Estimated by a model fitted to DFT

Fm-3m ThO2(111) on top of P6_3/mmc MoSe2(0001) was studied in surrogate r2SCAN+rVV10, where its work of separation W_sep equals 0.4 J m-2.
Within surrogate r2SCAN+rVV10, P-6m2 WC(11-20) on top of P-6m2 MoC(10-10) is found to have a work of separation W_sep of 5.3 J m-2.
Fm-3m Co(111) on top of Fddd Sc2Se3(001) was studied in surrogate r2SCAN+rVV10 (remark: this method failed a lab check: work of separation), where its work of separation W_sep equals 1.4 J m-2.
P-62m SrP(10-10) on Fm-3m AgBr(110) was studied in surrogate r2SCAN+rVV10, where its work of separation W_sep equals 1.3 J m-2.
NiAl(110) bonded to TiSi2(111) (C49 structure) was studied in surrogate r2SCAN+rVV10 (remark: this method has passed no lab check, and failed one on pairs that react), where its work of separation W_sep equals 2.5 J m-2.
I4_1/amd YSi2(001) on top of P4/mmm BaNb4O6(001) was studied in surrogate r2SCAN+rVV10, where its work of separation W_sep equals 1 J m-2.
F-43m TbNiSb(110) on top of F-43m GaP(110) was studied in surrogate r2SCAN+rVV10, where its work of separation W_sep equals 1.4 J m-2.
Within surrogate r2SCAN+rVV10, P6_3/mmc Tl(0001) on top of Pnma NiSi(111) is found to have a work of separation W_sep of 1.8 J m-2.
Within surrogate r2SCAN+rVV10, F-43m GaSb(110) on top of Fm-3m KBr(100) is found to have a work of separation W_sep of 0.2 J m-2.
Cmc2_1 K2S3(100) on top of R-3m RbHoO2(10-14) was studied in surrogate r2SCAN+rVV10, where its work of separation W_sep equals 0.4 J m-2.
Within surrogate r2SCAN+rVV10, Pm-3m CuAu3(110) on top of P-4m2 AlInAs2(112) [zincblende (110)] (remark: this method failed a lab check: work of separation) is found to have a work of separation W_sep of 1.7 J m-2.
Pm-3m NbRh3(110) on top of Pm-3m NbIr3(110) was studied in surrogate r2SCAN+rVV10, where its work of separation W_sep equals 7.1 J m-2.
Pm-3m YbHg(110) on P6/mmm FeSn(0001) was studied in surrogate r2SCAN+rVV10, where its work of separation W_sep equals 2.1 J m-2.
Within surrogate r2SCAN+rVV10, Fm-3m La(111) on top of Pm-3m MgPd(110) is found to have a work of separation W_sep of 2.1 J m-2.
Pm-3m BaMoO3(100) on top of P6_3mc MoN(10-10) was studied in surrogate r2SCAN+rVV10, where its work of separation W_sep equals 3.4 J m-2.
Within surrogate r2SCAN+rVV10, Fm-3m K2SiF6(110) on top of P2_1/m Bi2In4S9(001) is found to have a work of separation W_sep of 0.3 J m-2.
Fm-3m Fe3Al(110) on Fd-3m MgAl2O4(110) was studied in surrogate r2SCAN+rVV10 (remark: this method failed a lab check: work of separation), where its work of separation W_sep equals 1.8 J m-2.
Pm-3m Pd3Sn(100) on top of Cmcm SrSn(111) was studied in surrogate r2SCAN+rVV10, where its work of separation W_sep equals 2.5 J m-2.
Within surrogate r2SCAN+rVV10, P6_3/mmc Tc(10-11) on top of Fm-3m YSe(100) is found to have a work of separation W_sep of 2.3 J m-2.
P4_2/n Hf3Ge(100) on top of Pm-3m ErMg(100) was studied in surrogate r2SCAN+rVV10, where its work of separation W_sep equals 2.9 J m-2.
P2_1/c MoO2(100) on top of P6_3/mmc Ti3Al(10-10) was studied in surrogate r2SCAN+rVV10, where its work of separation W_sep equals 3.9 J m-2.
Within surrogate r2SCAN+rVV10, Sr(001) on C-ended Ti3AlC(111) (antiperovskite structure) (remark: this method has passed no lab check, and failed one on pairs that react) is found to have a work of separation W_sep of 2.2 J m-2.
Within surrogate r2SCAN+rVV10, R-3m B13C2(0001) on top of C2/c Nb2O5(100) (remark: this method failed a lab check: work of separation) is found to have a work of separation W_sep of 3 J m-2.
Within surrogate r2SCAN+rVV10, Fdd2 Sr3As4(110) on Pna21 ZnCl2(100) is found to have a work of separation W_sep of 1 J m-2.